Estimated by a model fitted to DFT

| Compound | Functional | Remark | Interfacial work of separation [J m-2] |
|---|---|---|---|
| Pm-3m LaB6(111) on Fm-3m Na2Te(111) | ML-estimated r2SCAN+rVV10 | this method failed a lab check: work of separation | 0.5 |